Estimates, from a fitted model

Columns: ML-estimated bulk modulus [gigapascals]; ML-estimated Young's modulus [gigapascals]
BaFe<sub>2</sub>As<sub>9</sub> = 76, 124
C<sub>6</sub>Cl<sub>3</sub>O<sub>2</sub> = 9.7, 12.7
Al<sub>2</sub>Mo<sub>3</sub>N = 235, 260
SbZn<sub>2</sub>F<sub>7</sub> = 49.0, 59
KNi<sub>4</sub>Sb<sub>12</sub> = 73, 95
EuH<sub>2</sub>Te<sub>2</sub>O<sub>6</sub> = 43.7, 58
In<sub>0.52</sub>Ga<sub>0.48</sub>PO<sub>0.05</sub> = 79, 103
KMnZn<sub>2</sub>F<sub>7</sub> = 75, 78
Si<sub>0.95</sub>Pt<sub>0.05</sub>H = 22.6, 46.0
CsSr<sub>0.85</sub>Mg<sub>0.15</sub>F<sub>3</sub> = 41.9, 54
Pm-3m GdCo0.45Pd2.55B0.35 = 143, 129
TmP<sub>4</sub> = 71, 107
FeAsOs = 212, 223
VSiNi3 = 204, 234
TiNbSc = 92, 88
Hf<sub>6</sub>N = 138, 178
I-4 VBr4F = 9.3, 14.1
SnSc2Te4 = 41.6, 59
Fd-3m Sm<sub>1.8</sub>Er<sub>0.2</sub>Ir<sub>2</sub>O<sub>7</sub> = 197, 195
Zr<sub>0.05</sub>Ti<sub>0.95</sub>O<sub>2</sub> = 197, 242
TiSiS = 140, 243
Rb<sub>2</sub>SiSe<sub>3</sub> = 15.9, 18.3
Nb2AlPtSn2 = 148, 189
Mn<sub>2</sub>Tl<sub>1.89</sub>Cd<sub>0.11</sub>O<sub>7</sub> = 203, 174
R-3c BiNO<sub>3</sub> = 36.0, 44.3
Zn<sub>0.96</sub>Cu<sub>0.03</sub>Pb<sub>0.0085</sub>La<sub>0.0015</sub>CO<sub>3</sub> = 125, 131
I4/mmm Yb<sub>2</sub>BaAl<sub>2</sub>O<sub>7</sub> = 153, 224
Fe<sub>2</sub>S<sub>3</sub> = 62, 95
Ti0.48V0.52 = 123, 79
Yb<sub>3</sub>Al<sub>3</sub>B<sub>12</sub>SbC<sub>2</sub> = 152, 228
Cmcm Zr<sub>3</sub>Zn<sub>0.2</sub>Cu<sub>0.8</sub>O = 149, 176
LuInNi<sub>2</sub> = 115, 131